Estimates for ideal, clean interfaces

{"compound": "tetragonal AgAlS2(103)/rhombohedral Ba3P2O8(0001)", "method": "ML-estimated r2SCAN+rVV10", "work per unit area to separate the interface into two free surfaces [J m⁻²]": 0.52}
{"compound": "cubic LuRh2(111)/tetragonal TiAl3(001)", "method": "ML-estimated r2SCAN+rVV10", "work per unit area to separate the interface into two free surfaces [J m⁻²]": 4.57}
{"compound": "orthorhombic Bi2TeO5(100)/cubic NaCl(100)", "method": "ML-estimated r2SCAN+rVV10", "work per unit area to separate the interface into two free surfaces [J m⁻²]": 0.37}
{"compound": "Pm-3m HfRu(100) on C2/m Y2Si2O7(110)", "method": "ML-estimated r2SCAN+rVV10", "remark": "this method failed a lab check: work of separation", "work per unit area to separate the interface into two free surfaces [J m⁻²]": 1.65}
{"compound": "P-3m1 HfTe2(0001) on P6/mmm TiB2(0001)", "method": "ML-estimated r2SCAN+rVV10", "work per unit area to separate the interface into two free surfaces [J m⁻²]": 1.98}
{"compound": "Fm-3m TaN(100) on Pm-3m FeRh(110)", "method": "ML-estimated r2SCAN+rVV10", "work per unit area to separate the interface into two free surfaces [J m⁻²]": 2.51}
{"compound": "cubic LaRu2(111)/trigonal MgI2(0001)", "method": "ML-estimated r2SCAN+rVV10", "remark": "this method failed a lab check: work of separation", "work per unit area to separate the interface into two free surfaces [J m⁻²]": 0.48}
{"compound": "orthorhombic CoB(110)/cubic GaAs(100)", "method": "ML-estimated r2SCAN+rVV10", "remark": "this method failed a lab check: work of separation", "work per unit area to separate the interface into two free surfaces [J m⁻²]": 2.54}
{"compound": "P-3m1 Co2AlSi2(0001) on Fm-3m PbTe(100)", "method": "ML-estimated r2SCAN+rVV10", "remark": "this method failed a lab check: work of separation", "work per unit area to separate the interface into two free surfaces [J m⁻²]": 0.84}
{"compound": "cubic TbAs(100)/cubic ZnSe(100)", "method": "ML-estimated r2SCAN+rVV10", "remark": "this method failed a lab check: work of separation", "work per unit area to separate the interface into two free surfaces [J m⁻²]": 0.97}
{"compound": "cubic Cu3Au(111)/hexagonal ScB2(0001)", "method": "ML-estimated r2SCAN+rVV10", "work per unit area to separate the interface into two free surfaces [J m⁻²]": 3.89}
{"compound": "Pbam Ru5Si3(010) on Fm-3m TiN(100)", "method": "ML-estimated r2SCAN+rVV10", "work per unit area to separate the interface into two free surfaces [J m⁻²]": 2.26}